Machine-learning estimates, not calculations

InP, 0 state of W_In + V_In complex, zinc-blende
functional: estimated HSE06
migration barrier: 2.21 eV

monoclinic HfO2 (P21/c), interstitial Cu next to interstitial N
functional: estimated HSE06
E_B (neutral): 3.28 eV

4H-SiC (P63mc), substitutional La on the Si sublattice paired with a Cl atom at an interstitial site
functional: estimated HSE06
remark: shallow levels aren't counted
0/-2 level below the conduction band minimum: 0.32 eV

monoclinic ZrO2, substitutional P on the O sublattice paired with a Sn_Zr substitution
functional: surrogate HSE06
association energy for P_O(-1) + Sn_Zr(-2) → P_O–Sn_Zr(-3): -0.04 eV